A fitted model's guesses for known or invented materials

We ran ML-r²SCAN+rVV10 on ScAgCaTe3 in C2/m, No. 12 and found that its energy of formation is -1.22 eV per atom. We ran ML-r²SCAN on FeLi4F6 in R-3c, No. 167 and found that its predicted band gap is 1.59 eV. We ran ML-r²SCAN+rVV10 with HSE06 band edges on tetragonal SrZnF4(112) deposited on SiO2(100) (P41212) and found that its valence offset (film less substrate) is -0.74 eV. When WYBaRbO6 in F-43m, No. 216 is calculated with ML-r²SCAN, the mean electron mass is 0.74 electron masses.